# Neural-network predictions for real and hypothetical materials (not first-principles results)

We ran ML-r2SCAN meta-GGA on Zn2In3Al7 (space group P2/m) and found that its plasma frequency is 8.3 eV.
When La2PdV6 (space group Pbam) is calculated with ML-r2SCAN meta-GGA, the predicted band gap is 0.0 eV.